Crystal & Symmetry & System & Method & Result \\
\hline
BaCoO2 & I-42d & at 300 K & ML-r2SCAN+U & isotopically pure lattice thermal conductivity 2.24 W/mK \\
CsKAl$_{6}$Ge$_{2}$Sb$_{4}$ & C2/c, #15 & - & ML-DFT-r2SCAN & directionally averaged lattice thermal conductivity κ$_{l}$ at 300 K for a monoisotopic composition (Peierls–Boltzmann equation, r2SCAN) 1.25 W/mK \\